At the ML-r²SCAN+D3 level, glassy As₂₁S₅₁Si₂₈ (remark: a learned potential made the glass) shows an energy of formation of -0.41 eV per atom.
At the ML-r²SCAN+D3 level, glassy S₃₄Sb₁₄Si₅₂ (remark: a learned potential made the glass) shows an energy of formation of -0.25 eV per atom.
At the ML-r²SCAN+D3 level, glassy As₄₅S₄₄Sb₁₁ (remark: a learned potential made the glass) shows an energy of formation of -0.04 eV per atom.
According to ML-r²SCAN+D3, glassy Ge₁₇Sb₂₆Se₁₀Te₄₇ (remark: a learned potential made the glass) has an energy of formation of -0.01 eV per atom.
At the ML-r²SCAN+D3 level, amorphous Si11Ge6Se45Te38 (remark: a learned potential made the glass) shows an energy of formation of -0.09 eV per atom.
According to ML-DFT (r2SCAN), glassy Ge₀.₉₆Al₀.₀₄O₁.₉₈ (remark: a learned potential made the glass) has an energy of formation of -2.13 eV per atom.
According to ML-DFT (r2SCAN), glassy SiO₂-Sc₂O₃ (32.5 mol% Sc₂O₃, balance SiO₂) (remark: a learned potential made the glass) has an energy of formation of -3.26 eV per atom.
At the ML-r²SCAN+D3 level, amorphous As19Ge12Mg5S64 (remark: a learned potential made the glass) shows an energy of formation of -0.24 eV per atom.
According to ML-DFT (r2SCAN), glassy La₂O₃-doped MgO (22 mol% La₂O₃) (remark: a learned potential made the glass) has an energy of formation of -3.02 eV per atom.
At the ML-r²SCAN+D3 level, glassy Ga₁₆Ge₃₄Se₅₀ (remark: a learned potential made the glass) shows an energy of formation of -0.25 eV per atom.
According to ML-DFT (r2SCAN), glassy Al₂O₃-SiO₂-Y₂O₃-Ta₂O₅ (34.4 mol% Al₂O₃, 13.3 mol% Y₂O₃ and 8.6 mol% Ta₂O₅, balance SiO₂) (remark: a learned potential made the glass) has an energy of formation of -3.16 eV per atom.
According to ML-DFT (r2SCAN), glassy Si₀.₉₁Al₀.₀₉OxNy (N/(N+O) = 0.09) (remark: a learned potential made the glass) has an energy of formation of -2.72 eV per atom.
According to ML-DFT (r2SCAN), amorphous Se52Mg48 oxide (remark: a learned potential made the glass) has an energy of formation of -2.12 eV per atom.
At the ML-DFT (r2SCAN) level, amorphous Al68Sb23Sr9 oxynitride with 12% N (remark: a learned potential made the glass) shows an energy of formation of -2.60 eV per atom.
At the ML-DFT (r2SCAN) level, glassy Zn₀.₅₇Mg₀.₃₄Y₀.₀₉OxNy (N/(N+O) = 0.17) (remark: a learned potential made the glass) shows an energy of formation of -1.90 eV per atom.
At the ML-DFT (r2SCAN) level, glassy SiO₂-Ta₂O₅-Sc₂O₃ (20.1 mol% Ta₂O₅ and 5.7 mol% Sc₂O₃, balance SiO₂) (remark: a learned potential made the glass) shows an energy of formation of -2.98 eV per atom.
At the ML-r²SCAN+D3 level, amorphous Al22S78 (remark: a learned potential made the glass) shows an energy of formation of -0.46 eV per atom.
According to ML-r²SCAN+D3, glassy S₉Sb₂₉Se₆₂ (remark: a learned potential made the glass) has an energy of formation of -0.10 eV per atom.
According to ML-r²SCAN+D3, glassy Al₁₅As₃₆Ge₅Se₁₃Te₃₁ (remark: a learned potential made the glass) has an energy of formation of -0.14 eV per atom.
At the ML-r²SCAN+D3 level, glassy Sb₂₄Se₃₉Te₃₇ (remark: a learned potential made the glass) shows an energy of formation of -0.04 eV per atom.
According to ML-DFT (r2SCAN), glassy La₂O₃/Y₂O₃-doped SiO₂ (10.7 mol% La₂O₃ and 7.7 mol% Y₂O₃) (remark: a learned potential made the glass) has an energy of formation of -3.18 eV per atom.
At the ML-r²SCAN+D3 level, amorphous Sb14Ge19Si8Se59 (remark: a learned potential made the glass) shows an energy of formation of -0.21 eV per atom.
At the ML-DFT (r2SCAN) level, amorphous Al53Ta30Sr10Si7 oxide (remark: a learned potential made the glass) shows an energy of formation of -3.10 eV per atom.
At the ML-r²SCAN+D3 level, glassy Ge₅₅S₄₅ (remark: a learned potential made the glass) shows an energy of formation of -0.12 eV per atom.